Estimates, from a fitted model

compound | ML-estimated forbidden gap [electronvolts]
YAlS3 (Pna21) | 3.30
MnCuAgC5N5 | 3.43
Mg3Cr3RuO14 | 1.34
Pb2NiAg2(SeO)2 | 0.83
Tb4Ti(TeO)4 | 0.15
DyY(PS3)2 | 2.27
Ba0.4Pb0.6O | 2.69
Bi13O17Br3 | 2.74
Ca3Ho2O5Br2 | 5.44
Ga1.75Cu0.25Se2.2 | 1.85
Al1.17Sb0.83Se2S | 1.79
NaGaSe2 | 2.93
GaV4Se7.6S0.4 | 0.18
K6Ta3.3Nb0.7S22 | 1.96
K3TeClO4 | 4.11
In0.1Ga0.9As | 1.26